Machine-learning estimates for possibly hypothetical materials (not simulated directly):

orthorhombic RhLaAs(010) (space group Pnma)
functional: ML-r2SCAN
ΔE_O* (r2SCAN): -1.6 eV

triclinic VTi5Sc4S4O13 (space group P-1), at 300 K
functional: ML-r2SCAN
isotope-pure lattice thermal conductivity (LTC): 7 W/(m·K)